Task: estimate the ML-r2SCAN+rVV10 result for amorphous Si95Ga5 oxynitride with 76% N (remark: a learned potential made the glass).
Answer: density 3.02 g/cm³